- CsSrCoF6 (C2/c): ML-r2SCAN+U static dielectric constant ε0 7.7
- MnMo2F12 (P-1): ML-r2SCAN+U+rVV10 and HSE06 static dielectric constant ε0 5.68
- Ga2AlAsTe3 (Cc): ML-r2SCAN and r2SCAN+rVV10 static dielectric constant ε0 12.3
- Ge7TeMo14O43 (P2_1): ML-r2SCANh static dielectric constant ε0 15.2
- Pb2NbO2(SeO3)2Cl (P2_1): ML-r2SCAN meta-GGA static dielectric constant ε0 25.3
- LTO Nd2NiO4: ML-r2SCAN+U and HSE06 static dielectric constant ε0 29.2
- CaLa4CdS2O12 (Cmce): ML-PBEsol+U static dielectric constant ε0 20.1
- AgH3C5O3Y (P-1): ML-r2SCAN meta-GGA static dielectric constant ε0 6.7